{"formula": "InIrPdZn", "sg": "#47", "xc": "ML-DFT-r2SCAN", "formation energy [eV atom⁻¹]": -0.36}
{"formula": "AsCa₆FeO₅Y", "sg": "#129", "xc": "ML-DFT-HSE06", "formation energy [eV atom⁻¹]": -2.44}